Q: What does ML-r²SCAN+rVV10 give for a-Ge–Sb–Se–S (44 at.% Ge, 13 at.% Sb, 10 at.% Se and 33 at.% S) (remark: a learned potential made the glass)?
A: The ρ is 4.32 g/cm³.

Q: What does ML-r²SCAN on a learned potential's paths give for nickel vacancy hopping in Ni19SmSb3As2 in P-31m (path: the easiest)?
A: The migration barrier is 1.14 eV.